Output of a DFT surrogate for real and hypothetical materials (not calculations).

Formula, Symmetry, System, Theory, Remark, Result
interface between Au₃In and InP(110), -, -, ML-DFT (r2SCAN), -, interface energy per unit area 0.4 J/m²
Na₃PbSi₂(CN₂)₆, R3, -, ML-DFT (r2SCAN), -, ΔEf -0.3 eV/atom
C₁₁H₁₀Br₂O₃, P2₁/m, -, ML-r2SCAN+rVV10, -, electron band mass 6 m_0
V9Ga2SiC6, Cm, (001) surface, ML-DFT (PBEsol), -, surface energy γ 2.0 J/m²
GaVO4, Pnc2, -, ML-DFT (r2SCAN), -, static dielectric constant 25
MgTiSiO₅, P3₂21, -, "ML-r2SCAN, quasi-harmonic to first order", -, mean linear thermal expansion coefficient at room temperature from r2SCAN 7 ppm/°C
ordered Ca₀.₇₅Sr₀.₂₅S, Cmmm, -, ML-r2SCAN+rVV10, without LO-TO splitting, highest optical phonon frequency at Γ 290 cm^-1
C₂H₆O₂N₄, P2₁/c, -, ML-r2SCAN+rVV10, -, shear modulus G 9 GPa
Rh₅CuAl₆, Immm, -, ML-DFT (r2SCAN), -, ΔEf -1.0 eV/atom
AgOI₂F, P2₁/c, (100) surface plane, ML-r2SCAN+rVV10, -, surface energy γ 0.2 J/m²
Si0.125Ge0.875/Si0.6875Ge0.3125 on Si(001), -, -, ML-HSE06 + spin-orbit coupling, this method failed a lab check, barrier height for holes going from Si₀.₁₂₅Ge₀.₈₇₅ to Si₀.₆₈₇₅Ge₀.₃₁₂₅ 0.6 eV
Ti₂FePtSb₂, I4̄2d, "vacant Ti site (Va_Ti), in the growth that favours it most", ML-r2SCAN with HSE06 band edges, further charges may be stable, formation energy ΔEf with the Fermi level at the center of the bandgap 1.1 eV
"In₀.₂₅Ga₀.₇₅N/In₀.₁₈₇₅Al₀.₅Ga₀.₃₁₂₅N heterojunction, strained to GaN (0001)", -, -, ML-HSE06 + spin-orbit coupling, this method failed a lab check, barrier height for holes going from In₀.₂₅Ga₀.₇₅N to In₀.₁₈₇₅Al₀.₅Ga₀.₃₁₂₅N 0.4 eV
Ba₅Ca₈Hf₃In₂Au₁₂, P4/mmm, -, ML-DFT (r2SCAN), -, compression modulus 47 GPa
interface between Hf₅Ga₃ and AlN(0001), -, -, ML-DFT (r2SCAN), -, interface energy per unit area 1.9 J/m²
K₇Mo₃O₁₃, Cmc2₁, "(010) surface plane, from the bulk band edges", ML-hybrid DFT (HSE06), -, VBM depth below vacuum 5.7 eV
Al alloyed with Mn (T = 750 K), -, -, ML-DFT (r2SCAN), -, free energy of solute segregation to grain boundaries -0.1 eV
La₂PoO₂, C222, -, ML-DFT (r2SCAN), without LO-TO splitting, highest optical phonon frequency at Γ 440 cm^-1
CrGe₂O₆, P4₂/mnm, -, ML-r2SCAN+U, -, predicted band gap Eg 0.5 eV
Mg5Se4S, I-4, temperature: 300, ML-DFT (r2SCAN), -, "average lattice thermal conductivity κL at room temperature without isotope scattering (Boltzmann transport equation, r2SCAN) 16 W/m·K"
Al0.3125Ga0.6875Sb/In0.1875Al0.8125As on InSb(110), -, -, ML-HSE06 + spin-orbit coupling, this method failed a lab check, barrier height for electrons going from Al₀.₃₁₂₅Ga₀.₆₈₇₅Sb to In₀.₁₈₇₅Al₀.₈₁₂₅As -0.4 eV
YAgSn, P6₃/mmc, -, ML-DFT (r2SCAN), -, shear modulus G 40 GPa
MgZn3Se4, Pmn21, -, ML-r2SCAN and r2SCAN+rVV10, -, high-frequency dielectric constant 5.7
NaLiY₂Cl₈, Cmmm, -, ML-r2SCAN and r2SCAN+rVV10, -, high-frequency dielectric constant 2.8
Zn(CH₄N₂S)₂(SCN)₂·2H₂O, P1̄, -, ML-r2SCAN+rVV10, -, hole eff. mass 6 m_0
HfSiS/ML SnO contact, -, -, ML-r2SCAN+rVV10, -, unrelaxed separation energy per unit area 0.3 J/m²
Fm3̄m Pd(100)/Fd3̄m ZnGa₂O₄(110) stack, -, -, ML-r2SCAN+rVV10, this method failed a lab check, separation work 1.5 J/m²
Pd₂₉Se₄, P4mm, (102) surface plane, ML-RPBE, -, adsorption energy of atomic oxygen at the GGA-RPBE level 1.2 eV
glassy (SiO₂)₀.₈₆(La₂O₃)₀.₀₇₅(SrO)₀.₀₆₅, -, -, ML-DFT (r2SCAN), a learned potential made the glass, predicted bandgap energy with band tails included 4.5 eV
La₂NiPdSi₄, Amm2, -, ML-DFT (r2SCAN), -, shear modulus G 63 GPa
glassy (TiO₂)₀.₆₇₈(Y₂O₃)₀.₁₃(MgO)₀.₁₉₂, -, -, ML-r2SCAN+rVV10, a learned potential made the glass, dens. 4.2 g/cm^3
Y₂(CO₃)₃ (yttrium(III) carbonate), I2₁3, substitutional Mg on the Y site (Mg_Y), ML-r2SCAN with HSE06 band edges, further charges may be stable, ε(0/-) − Ev 2.2 eV